formula	symmetry	system	theory	remark	result
amorphous Si0.57Bi0.25B0.18OxNy (N/(N+O) = 0.62)	-	-	ML-r²SCAN with HSE06's shift	a learned potential made the glass; this method failed a lab check	estimated Tauc bandgap Eg 3.33 eV
B6Cd4O13	I-43m	Li_Cd defect	ML-HSE06	further charges may be stable	ε(−/0) − Ev 0.75 eV
amorphous Se62Al33S5	-	-	ML-r²SCAN with HSE06's shift	a learned potential made the glass; this method failed a lab check	estimated Tauc bandgap Eg 2.38 eV
ScCoNiGa3 intermetallic	I4/mmm	-	ML-PBEsol	-	electrical resistivity at 300 K 27.2 μΩ-cm
amorphous Si96Al4 oxynitride with 8% N	-	-	ML-r²SCAN+rVV10	a learned potential made the glass	modulus of elasticity 83 GPa
amorphous La79Si13Sr8 oxide	-	-	ML-HSE06	a learned potential made the glass	estimated energy gap including band tails 4.87 eV
BaCdFe2GeSe8	I-4	-	ML-HSE06	-	estimated band gap Eg 1.49 eV
amorphous Ti1O1.22N0.52 on GaN	-	-	ML-r²SCAN with hybrid band edges	a learned potential made the glass; this method failed a lab check	Ec(Ti1O1.22N0.52) - Ec(GaN) 0.08 eV
ML PdSe2 contacted by NiAl (110)	-	-	ML-r²SCAN+rVV10	-	work of separation without relaxation 2.63 J/m2
CsFeO8Te2	P321	-	ML-r²SCAN+U	-	valence-band hole effective mass 7.7 m₀
In0.25Ga0.75As0.375P0.625–AlAs1−xPx (x = 0.375) heterointerface on Al0.0625Ga0.9375As(001)	-	-	ML-HSE06 + spin-orbit coupling	this method failed a lab check	Ev(In0.25Ga0.75As0.375P0.625) - Ev(AlAs0.625P0.375) 0.44 eV
amorphous Ta2O5-SiO2-La2O3 (38.1 mol% Ta2O5 and 5.8 mol% La2O3, balance SiO2)	-	-	ML-r2SCAN	a learned potential made the glass	ΔEf -3.01 eV per atom
Na2ZrTeO6	P-1	O vacancy	ML-DD-RSH-CAM	further charges may be stable	ε(0/+) − Ev 3.66 eV
beryllium molybdenum oxide (BeMoO4)	P4/m	(100) surface plane	ML-r2SCAN	-	valence band maximum below the vacuum level 8.43 eV
potassium tantalum oxide (K3TaO4)	C2/c	V_K^{0} defect, K-rich	ML-r2SCAN	-	E_form 4.39 eV
potassium telluride (K2Te)	P1	Te_i defect	ML-r²SCAN+rVV10 with HSE06 band edges	further charges may be stable	ε(−/0) − Ev 2.00 eV